Approximate values: calculated results with some random noise added.

Approximate HSE | a pair made of a substitutional Bi dopant and a substitutional S dopant (Bi$_{\mathrm{Si}}$–S$_{\mathrm{Si}}$) in Si-I | binding energy (positive if they attract) (between neutral defects) | 1.5 eV
We consider the Se-for-Si substitution at plane 1, site 1 (4-fold coordinated by Si) in a-Ni$_{0.50}$Si$_{0.50}$-on-Si contact sample 3, for which the approximate HSE06 + spin-orbit coupling shift of the electron barrier is about -0.74 eV.
System: interstitial Au (Au$_{\mathrm{i}}$) diffusion in Hf1 O4 Si1 (I4$_{1}$/amd, zircon-type, q=-1); functional: approximate r²SCAN; migration barrier (along [0 0 1]): about 0.55 eV.
Evaluating the binding energy (positive if they attract) (between neutral defects) for a pair made of a substitutional Mg impurity at the Ga site and an interstitial Be atom (Mg$_{\mathrm{Ga}}$–Be$_{\mathrm{i}}$) in wurtzite GaN with approximate HSE gives about 3.99 eV.
Checked the approximate HSE06 + spin-orbit coupling segregation energy from the bulk for the P dopant occupying Si site 1 in layer 4 of an amorphous Ti$_{0.62}$(Si,Ge)0.38 contact to Si$_{0.5}$Ge$_{0.5}$ (2 Ge and 2 Si nearest neighbors, sample 2) and got about -0.52 eV.
Approximate r²SCAN predicts the lowest energy found relative to the nearest pair (charge +1, 5.68 Å apart) for a pair made of a substitutional Bi dopant and a substitutional C dopant (Bi$_{\mathrm{Ge}}$–C$_{\mathrm{Ge}}$) in diamond-cubic Ge (Fd-3m) to be 0.07 eV.
The approximate r²SCAN number for the segregation energy (from the interior of In0.5Ga0.5As) of substitutional N on the As site at the In$_{0.5}$Al$_{0.5}$As/In$_{0.5}$Ga$_{0.5}$As(001) interface (0.72×10¹⁴ atoms/cm²) is about -0.70 eV.
